amorphous Fe86Hf7B7 | ML-DFT-r2SCAN (remark: a learned potential made the glass; the modulus is about 15% above a fully relaxed glass's) | Young's modulus: 142 GPa
CdS0.6875Se0.3125/In0.3125Ga0.6875P on InP(001) | ML-HSE06+SOC (remark: this method failed a lab check) | Ec(second layer) - Ec(first layer): 0.50 eV
amorphous SiO2/HfO2 with an oxide layer of 75% La and 25% Ti | ML-DFT-r2SCAN (remark: a learned potential made the glass; this method failed a lab check; the HfO2 is largely crystalline) | threshold voltage shift ΔVth: -0.496 V
Ir2Fe4V3AlHf2 in Immm | ML-DFT-r2SCAN | orientation-averaged linear expansion coefficient α(300 K): 7.9 ×10⁻⁶ K⁻¹
(211)-oriented Nb4ErGd surface in F-43m | ML-DFT-r2SCAN | surface energy per unit area: 1.66 J/m^2
Fm-3m CaF2(111) on I-42d AgInS2(101), lattice match 2 | ML-r2SCAN+rVV10 (remark: this method failed a lab check) | work per unit area to separate the interface into two free surfaces: 0.41 J/m^2
FeVP2 in Pmn2_1 | ML-DFT-r2SCAN | bulk elastic modulus: 142 GPa
Zr5BSb3 in P63/mcm | ML-DFT-r2SCAN | room-temperature resistivity: 61 micro-ohm cm
NaBiO3 (sodium bismuthate(V)) in C2/m, (111) slab, from the bulk band edges | ML-DFT-HSE06 | E_vac − E_VBM: 7.85 eV
W20Ti4Y7La in I4/mmm | ML-DFT-r2SCAN | shear modulus of elasticity: 57 GPa
CoCH glass (atomic ratio Co:C:H = 73:15:12, ρ = 2.178 g/cm³) | ML-DFT-r2SCAN (remark: a learned potential made the glass) | εs: 13.9
GaSiTeS glass (atomic ratio Ga:Si:Te:S = 7:9:54:30) | ML-r2SCAN+rVV10 (remark: a learned potential made the glass) | Young's modulus: 19.6 GPa
BaCa2In2PbSe9 in C2221 | ML-DFT-HSE06 | predicted VBM–CBM gap: 0.94 eV
Ni3LuB2 in P6/mmm | ML-DFT-r2SCAN | predicted VBM–CBM gap: 0.00 eV
WO (tungsten monoxide) in P2_1/c | ML-DFT-r2SCAN | predicted VBM–CBM gap: 0.00 eV
SiGe (81.25% Ge)/SiGe (50% Ge) heterostructure (substrate: Ge(110)) | ML-HSE06+SOC (remark: this method failed a lab check) | Ev(first layer) - Ev(second layer): 0.19 eV